Pt8Rh [I4/mmm]; ML-r2SCAN, quasi-harmonic to first order; mean linear thermal expansion at 300 K by r2SCAN 8.9 10⁻⁶/K
K3NbSe2Te2 [Fmm2]; ML-r2SCAN+rVV10; mean electron mass 0.99 electron masses
H6IrLiZn [F-43m], temperature: 300 K; ML-DFT-r2SCAN; isotopically pure lattice thermal conductivity 3.10 W/(m K)
amorphous SiO2/HfO2 interface modified by an oxide layer of 50 at.% Ge and 50 at.% Zr on a cation basis; ML-DFT-r2SCAN (remark: a learned potential made the glass; this method failed a lab check; the HfO2 is largely crystalline); threshold shift -0.083 V
CsF6HgK [P3m1]; ML-DFT-r2SCAN; shear modulus 8.9 GPa
CoNi5Zn6 [Cmmm]; ML-DFT-r2SCAN; energy of formation -0.19 eV per atom
a-Hf0.51Si0.31Ba0.18Ox; ML-r2SCAN+rVV10 (remark: a learned potential made the glass); Young's modulus 86 GPa
AgKSe2 [Pmmm], (1 0 2) facet; ML-r2SCAN+rVV10; work function 4.40 eV